| Formula | Symmetry | Case | Functional | Remark | Result |
|---|---|---|---|---|---|
| K2TlGdI6 | P2, no. 3 | - | ML-HSE06 | - | electronic permittivity 3.52 |
| Al0.0625Ga0.9375N/In0.0625Al0.9375N on AlN(10−10) | - | - | ML-HSE06+SOC | this method failed a lab check | hole barrier from the first layer into the second 0.71 eV |
| CaTaF7 | P1 | - | ML-r2SCAN | - | static permittivity 7.4 |
| SrPd3O6 | Cmmm, no. 65 | - | ML-r2SCAN | - | mean lattice thermal conductivity with one isotope of each element at 300 K by the Boltzmann equation in r2SCAN 39 W/(m K) |
| a-YO0.91N0.39–monolayer WS2 interface | - | - | ML-r²SCAN with hybrid band edges | a learned potential made the glass; this method failed a lab check | electron barrier 2.34 eV |
| monolayer MoTe2 on Ta(110) | - | - | ML-r²SCAN+rVV10 with HSE06 band edges | this method failed a lab check | electron barrier 0.67 eV |
| amorphous Si63Ca37 oxynitride with 63% N | - | - | ML-r²SCAN with HSE06's shift | a learned potential made the glass; this method failed a lab check | predicted Tauc gap 4.66 eV |
| (010) ScGaGe2 surface | Cmcm, no. 63 | - | ML-r2SCAN | - | surface energy 0.84 J/m² |
| RbSb | P21/c, no. 14 | germanium dopant on an antimony site | ML-r²SCAN+rVV10 with HSE06 band edges | further charges may be stable | transition level above valence band (+1/0) 0.13 eV |
| Pnma NdScO3(001) on F-43m GaAs(110), fit 2 | - | - | ML-r²SCAN+rVV10 with HSE06 band edges | 4f levels left out | valence offset (film less substrate) -2.97 eV |
| TiPt3 on Si(110) | - | - | ML-r2SCAN | - | interface energy -0.09 J/m² |
| Sc2MnFeSi6 | P6/mmm, no. 191 | neutral silicon monovacancy, Si-rich limit | ML-r2SCAN | - | defect formation energy 1.15 eV |